Estimates for ideal, clean interfaces

According to surrogate r2SCAN+rVV10, In(101)/Li3PO4(010) (lithiophosphate type) (remark: this method failed a lab check: a work of adhesion's change between two substrates) has a work of separation of 0.4 J/m².

According to surrogate r2SCAN+rVV10, SrP(10-10) [P-62m] with a LaGa2(10-11) [P6/mmm] overlayer (remark: this method failed a lab check: work of separation) has a work of separation of 1.4 J/m².

According to surrogate r2SCAN+rVV10, SnTe(100) [Fm-3m] with an ErSb(100) [Fm-3m] overlayer (remark: this method failed a lab check: work of separation) has a work of separation of 1 J/m².

At the surrogate r2SCAN+rVV10 level, NbGa3(112) [I4/mmm] with a Ta6S(100) [C2/c] overlayer shows a work of separation of 3.2 J/m².

According to surrogate r2SCAN+rVV10, P4/mcc NbTe4(100) on P42/mnm RuIn3(101) (remark: this method failed a lab check: work of separation) has a work of separation of 1.2 J/m².

According to surrogate r2SCAN+rVV10, BaZnF4(010) [Cmc21] with a Pb2OClF(010) [Cmme] overlayer has a work of separation of 0.3 J/m².

At the surrogate r2SCAN+rVV10 level, YSF(10-10) [P63/mmc] with a NiB(010) [Cmcm] overlayer (remark: this method failed a lab check: work of separation) shows a work of separation of 0.6 J/m².

At the surrogate r2SCAN+rVV10 level, Zr5Si3(10-10) [P63/mcm] with a La(100) [Fm-3m] overlayer shows a work of separation of 2.5 J/m².

According to surrogate r2SCAN+rVV10, F-43m AgI(100) on Pm-3m BaZrO3(100) has a work of separation of 0.6 J/m².

At the surrogate r2SCAN+rVV10 level, CaGa4O7(110) [C2/c] with a LuS(100) [Fm-3m] overlayer (remark: this method failed a lab check: work of separation) shows a work of separation of 2.1 J/m².

At the surrogate r2SCAN+rVV10 level, I41/amd Sn(100) on F-43m AlSb(111)B (remark: this method failed a lab check: work of separation) shows a work of separation of 1 J/m².

According to surrogate r2SCAN+rVV10, Ni3Sn4(001) [C2/m] with an Au(110) [Fm-3m] overlayer has a work of separation of 2.3 J/m².

At the surrogate r2SCAN+rVV10 level, YB2(10-10) [P6/mmm] with a ZrH2(101) [I4/mmm] overlayer shows a work of separation of 3.8 J/m².

According to surrogate r2SCAN+rVV10, Hf3Si2(100) [P4/mbm] with a LiPd(10-11) [P-6m2] overlayer has a work of separation of 3 J/m².

According to surrogate r2SCAN+rVV10, Zr2InN(10-10) [P63/mmc] with a TaSi2(10-11) [P6422] overlayer has a work of separation of 1.9 J/m².

At the surrogate r2SCAN+rVV10 level, ZrGeO4(001) [I41/a] with a WSi2(001) [I4/mmm] overlayer (remark: this method failed a lab check: work of separation) shows a work of separation of 2.1 J/m².

According to surrogate r2SCAN+rVV10, Gd3BiO3(20-1) [C2/m] with a Co2AlSi2(0001) [P-3m1] overlayer (remark: this method failed a lab check: work of separation) has a work of separation of 2.1 J/m².

At the surrogate r2SCAN+rVV10 level, Nb2GaC(0001) [P63/mmc] with a Ta2B(211) [I4/mcm] overlayer shows a work of separation of 5.4 J/m².

According to surrogate r2SCAN+rVV10, HoHg(110) [Pm-3m] with an YGe(010) [Cmcm] overlayer has a work of separation of 2 J/m².

At the surrogate r2SCAN+rVV10 level, Ru(10-10) [P63/mmc] with a Cr(111) [Im-3m] overlayer shows a work of separation of 4.7 J/m².

According to surrogate r2SCAN+rVV10, Rh(111) [Fm-3m] with a ZrNi3(0001) [P63/mmc] overlayer has a work of separation of 5.3 J/m².

At the surrogate r2SCAN+rVV10 level, HfSiO4(100) [I41/amd] with a Ti3B4(001) [Immm] overlayer (remark: this method failed a lab check: work of separation) shows a work of separation of 1.5 J/m².

According to surrogate r2SCAN+rVV10, NbRuSb(110) [F-43m] with a NiAs(10-10) [P63/mmc] overlayer (remark: this method failed a lab check: work of separation) has a work of separation of 2.1 J/m².

At the surrogate r2SCAN+rVV10 level, BaTiO3(210) [P4mm] with a WSi2(110) [I4/mmm] overlayer (remark: this method failed a lab check: work of separation) shows a work of separation of 1.8 J/m².

At the surrogate r2SCAN+rVV10 level, Cu3TaS4(110) [P-43m] with a TaN(10-11) [P-62m] overlayer (remark: this method failed a lab check: work of separation) shows a work of separation of 1.4 J/m².

According to surrogate r2SCAN+rVV10, BaZrO3(100) [Pm-3m] with a TiN(100) [Fm-3m] overlayer (remark: this method failed a lab check: work of separation) has a work of separation of 2.5 J/m².

According to surrogate r2SCAN+rVV10, I4/mmm Y2BiO2(101) on R3m InSe(0001) (remark: this method failed a lab check: work of separation) has a work of separation of 0.6 J/m².

At the surrogate r2SCAN+rVV10 level, K(110)/YF3(001) (β-YF3 type) (remark: this method failed a lab check: a work of adhesion's change between two substrates) shows a work of separation of 0.6 J/m².

According to surrogate r2SCAN+rVV10, InGaP2(112) [P-4m2] [zincblende (110)] with a PrPt2(100) [Fd-3m] overlayer (remark: this method failed a lab check: work of separation) has a work of separation of 2.2 J/m².

According to surrogate r2SCAN+rVV10, C2/m TiO(001) on Pnma PtGe(101) has a work of separation of 2.4 J/m².

According to surrogate r2SCAN+rVV10, V3Si(110) [Pm-3n] with a ScPt(110) [Pm-3m] overlayer has a work of separation of 3.7 J/m².

At the surrogate r2SCAN+rVV10 level, GaSb(100) [F-43m] with a NdHg(100) [Pm-3m] overlayer (remark: this method failed a lab check: work of separation) shows a work of separation of 2.5 J/m².